cesium sodium copper fluoride Cs2NaCuF6 (P4_12_12, #92) / ML-r2SCAN / CB1–CB2 separation within the CBM spin channel 0.01 eV